Estimated by a model fitted to DFT

α-Al2O3 (R-3c), vacancy of Al next to interstitial K / ML-predicted hybrid DFT (HSE06) (remark: shallow levels aren't counted) / trap level E_t − E_v (+/0): 0.98 eV
hafnium silicate (I41/amd), phosphorus-gallium pair (P_Hf–Ga_Hf) / estimated hybrid DFT (HSE06) (remark: shallow levels aren't counted) / trap level E_t − E_v (2-/4-): 6.13 eV
zinc-blende ZnS, hydrogen-indium pair (H_i–In_Zn) / ML-estimated hybrid DFT (HSE06) (remark: shallow levels aren't counted) / trap level E_t − E_v (2+/0): 1.55 eV
hafnium oxide (Pca21), hydrogen-sulfur pair (H_i–S_O) / estimated hybrid DFT (HSE06) (remark: shallow levels aren't counted) / trap level E_t − E_v (+/-): 4 eV
molybdenite (molybdenum disulfide) (P63/mmc), tantalum-beryllium pair (Ta_Mo–Be_Mo) / ML-estimated hybrid DFT (HSE06) (remark: shallow levels aren't counted) / trap level E_t − E_v (0/-): 0.19 eV
hexagonal lanthanum oxide (P-3m1), oxygen-zinc pair (O_i–Zn_La) / ML-hybrid DFT (HSE06) (remark: shallow levels aren't counted) / trap level E_t − E_v (0/-): 1.15 eV
HfZrO4 (Pc), Be on Hf's site next to Ge on Zr's site, an ordered alloy / estimated hybrid DFT (HSE06) (remark: shallow levels aren't counted) / trap level E_t − E_v (+/0): 0.97 eV
cubic yttrium oxide, zinc-oxygen pair (Zn_Y–O_Y) / ML-estimated hybrid DFT (HSE06) (remark: shallow levels aren't counted) / trap level E_t − E_v (4-/5-): 5.42 eV
α-quartz silica (P3221), strontium-cadmium pair (Sr_Si–Cd_Si) / surrogate hybrid DFT (HSE06) (remark: shallow levels aren't counted) / trap level E_t − E_v (-/2-): 3.3 eV
beta-silicon nitride, zirconium-hafnium pair (Zr_Si–Hf_Si) / ML-hybrid DFT (HSE06) (remark: shallow levels aren't counted) / trap level E_t − E_v (0/-): 4.07 eV
gallium arsenide, silicon-barium pair (Si_As–Ba_Ga) / ML-predicted hybrid DFT (HSE06) (remark: shallow levels aren't counted) / trap level E_t − E_v (0/-): 0.64 eV
anatase titanium dioxide (I41/amd), cobalt-silver pair (Co_i–Ag_Ti) / ML-hybrid DFT (HSE06) (remark: shallow levels aren't counted) / trap level E_t − E_v (0/-): 1.74 eV